Values estimated by a neural network for known or invented materials (not simulated directly).

ML-HSE06+SOC run on InP1−xSbx (x = 0.4375)/In0.375Al0.1875Ga0.4375Sb heterostructure on a (001) InP0.75Sb0.25 substrate (remark: this method failed a lab check) finished: conduction band offset (In0.375Al0.1875Ga0.4375Sb relative to InP0.5625Sb0.4375) = 0.55 eV
ML-HSE06+SOC run on Al0.3125Ga0.6875P0.75Sb0.25/InxAl1−xP (x = 0.25) heterostructure on a (001) ZnSe substrate (remark: this method failed a lab check) finished: conduction band offset (In0.25Al0.75P relative to Al0.3125Ga0.6875P0.75Sb0.25) = -0.27 eV
ML-HSE06+SOC run on Hg0.25Zn0.4375Mg0.3125S0.0625Se0.5625Te0.375/AlAs0.25Sb0.75 on InAs(001) (remark: this method failed a lab check) finished: conduction band offset (AlAs0.25Sb0.75 relative to Hg0.25Zn0.4375Mg0.3125S0.0625Se0.5625Te0.375) = 0.74 eV
ML-HSE06+SOC run on InxAl1−xAs (x = 0.0625)/ZnSe1−xTex (x = 0.1875) heterostructure on a (110) GaAs substrate (remark: this method failed a lab check) finished: conduction band offset (ZnSe0.8125Te0.1875 relative to In0.0625Al0.9375As) = -0.08 eV
ML-HSE06+SOC run on Zn0.5625Cd0.4375S0.25Te0.75/CdS0.25Se0.6875Te0.0625 heterostructure on a (110) GaSb substrate (remark: this method failed a lab check) finished: conduction band offset (CdS0.25Se0.6875Te0.0625 relative to Zn0.5625Cd0.4375S0.25Te0.75) = -0.62 eV
ML-HSE06+SOC run on AlAs0.1875Sb0.8125/AlAs0.875P0.125 on Cd0.0625Mg0.9375Se(110) (remark: this method failed a lab check) finished: conduction band offset (AlAs0.875P0.125 relative to AlAs0.1875Sb0.8125) = -0.25 eV
ML-HSE06+SOC run on AlAs1−xSbx (x = 0.1875)/InxGa1−xP (x = 0.4375) heterostructure on a (001) GaAs substrate (remark: this method failed a lab check) finished: conduction band offset (In0.4375Ga0.5625P relative to AlAs0.8125Sb0.1875) = 0.14 eV
ML-HSE06+SOC run on AlxGa1−xSb (x = 0.75)/InAs1−xSbx (x = 0.25) heterostructure on a (001) In0.25Al0.75Sb substrate (remark: this method failed a lab check) finished: conduction band offset (InAs0.75Sb0.25 relative to Al0.75Ga0.25Sb) = -1.32 eV
ML-HSE06+SOC run on zinc oxide/InxGa1−xN (x = 0.375) heterostructure on a (10−10) ZnO substrate (remark: this method failed a lab check) finished: conduction band offset (In0.375Ga0.625N relative to ZnO) = -0.55 eV
ML-HSE06+SOC run on In0.1875Ga0.8125P/In0.375Al0.625As0.25P0.75 on GaAs(001) (remark: this method failed a lab check) finished: conduction band offset (In0.375Al0.625As0.25P0.75 relative to In0.1875Ga0.8125P) = -0.07 eV
ML-HSE06+SOC run on indium arsenide/Cd0.875Mg0.125S0.8125Te0.1875 heterostructure on a (001) InP substrate (remark: this method failed a lab check) finished: conduction band offset (Cd0.875Mg0.125S0.8125Te0.1875 relative to InAs) = 0.40 eV
ML-HSE06+SOC run on In0.1875Al0.8125As0.25Sb0.75/Al0.25Ga0.75As0.0625Sb0.9375 heterostructure on a (001) InP substrate (remark: this method failed a lab check) finished: conduction band offset (Al0.25Ga0.75As0.0625Sb0.9375 relative to In0.1875Al0.8125As0.25Sb0.75) = 0.05 eV
ML-HSE06+SOC run on AlxGa1−xAs (x = 0.25)/In0.0625Al0.8125Ga0.125As heterostructure on a (001) In0.4375Ga0.5625P substrate (remark: this method failed a lab check) finished: conduction band offset (In0.0625Al0.8125Ga0.125As relative to Al0.25Ga0.75As) = -0.05 eV
ML-HSE06+SOC run on zinc oxide/In0.375Al0.5625Ga0.0625N heterostructure on a (0001) Cd0.25Zn0.75O substrate (remark: this method failed a lab check) finished: conduction band offset (In0.375Al0.5625Ga0.0625N relative to ZnO) = 0.02 eV
ML-HSE06+SOC run on InxGa1−xAs (x = 0.6875)/gallium arsenide heterostructure on a (001) InP substrate (remark: this method failed a lab check) finished: conduction band offset (GaAs relative to In0.6875Ga0.3125As) = 0.32 eV
ML-HSE06+SOC run on Si1−xGex (x = 0.4375)/Si1−xGex (x = 0.84375) heterostructure on a (001) Si0.625Ge0.375 substrate (remark: this method failed a lab check) finished: conduction band offset (Si0.15625Ge0.84375 relative to Si0.5625Ge0.4375) = 0.19 eV
ML-HSE06+SOC run on In0.75Al0.25As/In0.75Al0.25As0.5P0.5 on InP(001) (remark: this method failed a lab check) finished: conduction band offset (In0.75Al0.25As0.5P0.5 relative to In0.75Al0.25As) = 0.22 eV
ML-HSE06+SOC run on GaAs1−xPx (x = 0.3125)/InxGa1−xAs (x = 0.5625) heterostructure on a (110) AlP0.8125Sb0.1875 substrate (remark: this method failed a lab check) finished: conduction band offset (In0.5625Ga0.4375As relative to GaAs0.6875P0.3125) = -0.54 eV
ML-HSE06+SOC run on In0.4375Ga0.5625Sb/Al0.125Ga0.875Sb on GaSb(110) (remark: this method failed a lab check) finished: conduction band offset (Al0.125Ga0.875Sb relative to In0.4375Ga0.5625Sb) = 0.13 eV
ML-HSE06+SOC run on Zn0.375Cd0.625S0.0625Se0.9375/MgS1−xSex (x = 0.875) heterostructure on a (110) InP substrate (remark: this method failed a lab check) finished: conduction band offset (MgS0.125Se0.875 relative to Zn0.375Cd0.625S0.0625Se0.9375) = 1.04 eV
ML-HSE06+SOC run on In0.375Al0.25Ga0.375As/AlxGa1−xAs (x = 0.5) heterostructure on a (001) GaAs substrate (remark: this method failed a lab check) finished: conduction band offset (Al0.5Ga0.5As relative to In0.375Al0.25Ga0.375As) = 0.45 eV
ML-HSE06+SOC run on In0.625Al0.125Ga0.25Sb/InSb on CdS0.1875Te0.8125(001) (remark: this method failed a lab check) finished: conduction band offset (InSb relative to In0.625Al0.125Ga0.25Sb) = -0.10 eV
ML-HSE06+SOC run on zinc selenide/HgxZn1−xS (x = 0.25) heterostructure on a (001) GaAs substrate (remark: this method failed a lab check) finished: conduction band offset (Hg0.25Zn0.75S relative to ZnSe) = -0.50 eV
ML-HSE06+SOC run on Si0.125Ge0.75Sn0.125/Si1−xGex (x = 0.1875) heterostructure on a (001) Si substrate (remark: this method failed a lab check) finished: conduction band offset (Si0.8125Ge0.1875 relative to Si0.125Ge0.75Sn0.125) = -0.15 eV
ML-HSE06+SOC run on In0.5Al0.0625Ga0.4375As/GaP1−xSbx (x = 0.1875) heterostructure on a (110) InP substrate (remark: this method failed a lab check) finished: conduction band offset (GaP0.8125Sb0.1875 relative to In0.5Al0.0625Ga0.4375As) = 0.22 eV
ML-HSE06+SOC run on GaN/In0.1875Al0.8125N on Al0.1875Ga0.8125N(0001) (remark: this method failed a lab check) finished: conduction band offset (In0.1875Al0.8125N relative to GaN) = 0.30 eV
ML-HSE06+SOC run on Si0.78125Ge0.21875/Si0.5Ge0.4375Sn0.0625 on Si0.1875Ge0.8125(001) (remark: this method failed a lab check) finished: conduction band offset (Si0.5Ge0.4375Sn0.0625 relative to Si0.78125Ge0.21875) = 0.36 eV
ML-HSE06+SOC run on MgxZn1−xO (x = 0.1875)/In0.125Al0.5Ga0.375N heterostructure on a (0001) Al0.5625Ga0.4375N substrate (remark: this method failed a lab check) finished: conduction band offset (In0.125Al0.5Ga0.375N relative to Mg0.1875Zn0.8125O) = 0.29 eV
ML-HSE06+SOC run on In0.375Ga0.625As0.0625Sb0.9375/In0.25Al0.75As0.4375Sb0.5625 heterostructure on a (001) GaSb substrate (remark: this method failed a lab check) finished: conduction band offset (In0.25Al0.75As0.4375Sb0.5625 relative to In0.375Ga0.625As0.0625Sb0.9375) = 0.48 eV
ML-HSE06+SOC run on AlxGa1−xAs (x = 0.75)/GaAs1−xPx (x = 0.1875) heterostructure on a (001) GaAs substrate (remark: this method failed a lab check) finished: conduction band offset (GaAs0.8125P0.1875 relative to Al0.75Ga0.25As) = -0.12 eV
ML-HSE06+SOC run on AlxGa1−xN (x = 0.75)/Mg0.125Cd0.1875Zn0.6875O heterostructure on a (10−10) ZnO substrate (remark: this method failed a lab check) finished: conduction band offset (Mg0.125Cd0.1875Zn0.6875O relative to Al0.75Ga0.25N) = -1.27 eV
ML-HSE06+SOC run on ZnxCd1−xSe (x = 0.5625)/AlAs1−xSbx (x = 0.4375) heterostructure on a (001) InAs substrate (remark: this method failed a lab check) finished: conduction band offset (AlAs0.5625Sb0.4375 relative to Zn0.5625Cd0.4375Se) = 0.65 eV